ML estimates for real and hypothetical materials (not calculations):

ML-r2SCAN gives the (101) surface of Ba2IrPdGa6 (Immm) a specific surface energy of 0.84 J/m^2.
ML-r2SCAN predicts that LaPdRhGaSn (#139) has a ΔHf of -0.84 eV per atom.
ML-r2SCAN+rVV10 gives Na(110) on C-ended W2C(110) (ζ-Fe2N structure) (remark: this method failed a lab check) an ideal work of separation (W_sep) of 1.50 J/m^2.
ML-r2SCAN+rVV10 predicts that Bi(0001)/MgTiO₃(0001) (ilmenite type) (remark: this method failed a lab check) has an ideal work of separation (W_sep) of 0.39 J/m^2.
ML-r2SCAN predicts that Sr2Ga2O5 (P21/c) has a conduction-band effective mass of 0.39 mₑ.
ML-r2SCAN with HSE06 band edges predicts that the Hf₅Si₃–3C-SiC(100) interface (remark: this method failed a lab check) has an electron Schottky barrier of 0.42 eV.
ML-r2SCAN+rVV10 gives bilayer NbSe2As2 (remark: this method failed a lab check) an interfacial work of separation of 0.336 J/m^2.
ML-r2SCAN with HSE06 band edges predicts that a N_{O} center in α-aluminum orthoarsenate (remark: further charges may be stable) has an acceptor ionization energy (0/−) of 3.71 eV.
ML-r2SCAN gives the (11̄0) Ba₈BiAl₇F₄₀ surface (#2) an ionization potential (IP) of 7.89 eV.
ML-r2SCAN with HSE06's shift gives amorphous Si66Li24Al10 oxide (remark: a learned potential made the glass; this method failed a lab check) a predicted optical gap E_opt from Tauc extrapolation of 6.92 eV.
ML-r2SCAN+rVV10 gives C₁₂H₉Br₃S₂Zn (#2) a conduction-band effective mass of 4.6 mₑ.
ML-r2SCAN gives the CuAl–F-terminated diamond(110) interface an interface energy of -3.75 J/m^2.
an ML model of a dielectric-dependent hybrid+SOC gives AgNbO3/LaScO3 on K0.5Na0.5NbO3(001) (remark: this method failed a lab check) a valence-band offset (first layer minus the second layer) of 0.79 eV.
an ML model of the study of adsorption in HSE06 (starting from r2SCAN's structures) gives the (001) surface of Mg4Ta6Mo6Co2C9 (C2/m) an O adsorption energy (HSE06) of -0.73 eV.
ML-r2SCAN with HSE06 band edges gives ScGe on diamond(001) (remark: this method failed a lab check) an electron Schottky barrier of 4.04 eV.
ML-r2SCAN predicts that a dilute V solute in aluminium (Al) has a ΔH_sol (elemental solute reference) of -0.74 eV.
ML-r2SCAN predicts that a V_{N} (q = 0) center in TiCeN (#156) (in the nitrogen-rich limit) has a defect formation energy of 4.37 eV.
ML-r2SCAN predicts that Hf₂Ti₆N₈Te (#65) has a predicted band gap of 0.00 eV.
ML-r2SCAN+rVV10 on a learned potential's paths gives arsenic diffusion via vacancies in V₆BiTe₉As (#13) (ion charge: -2, path: the easiest) a migration energy ΔEm of 1.64 eV.
ML-HSE06 gives Cs₂Y₂BrClF₆ (#2) a predicted band gap of 6.21 eV.
ML-r2SCAN+rVV10 gives Fm-3m Cs2ZrCl6(111) on Im-3m W(110), fit 3 (remark: this method failed a lab check) a separation work of 0.52 J/m^2.
ML-r2SCAN+rVV10 with HSE06 band edges gives Ni(001)/LiTaO₃(101̄0) (lithium niobate type) an electron Schottky barrier of 1.47 eV.
ML-r2SCAN gives glassy Ge₂₈As₃Se₆₉ (remark: a learned potential made the glass) a static k value of 8.0.
ML-r2SCAN+rVV10 gives glassy 64.2B₂O₃·24.5Al₂O₃·11.3GeO₂ (remark: a learned potential made the glass) an energy of formation from the elements of -2.62 eV per atom.